1. Sr2SiO4 [P3m1]: ML-r²SCAN direction-averaged coefficient of linear thermal expansion (CLTE) at 300 K 9.9 10⁻⁶/K
2. Mo2Y2O7 [I41/a, No. 88]: ML-r2SCAN+U direction-averaged coefficient of linear thermal expansion (CLTE) at 300 K 9.3 10⁻⁶/K
3. Mg2Au [Pnma]: ML-r2SCAN, quasi-harmonic to first order r²SCAN orientation-averaged coefficient of linear thermal expansion at 300 K 17.0 10⁻⁶/K
4. yttrium orthosilicate [P21/c, No. 14]: ML-r2SCAN, quasi-harmonic to first order r²SCAN orientation-averaged coefficient of linear thermal expansion at 300 K 6.8 10⁻⁶/K
5. Ga8Y9BSe4 [P4/mmm, No. 123]: ML-r2SCAN, quasi-harmonic to first order r²SCAN orientation-averaged coefficient of linear thermal expansion at 300 K 12.8 10⁻⁶/K
6. ReMg2CN5 [P1, No. 1]: ML-r2SCAN, quasi-harmonic to first order r²SCAN orientation-averaged coefficient of linear thermal expansion at 300 K 7.4 10⁻⁶/K
7. Ba3Na2MgNi6P25 [R3]: ML-r2SCAN, quasi-harmonic to first order r²SCAN orientation-averaged coefficient of linear thermal expansion at 300 K 11.4 10⁻⁶/K
8. Co3FeMn12Ge12 [P21, No. 4]: ML-r²SCAN direction-averaged coefficient of linear thermal expansion (CLTE) at 300 K 16.6 10⁻⁶/K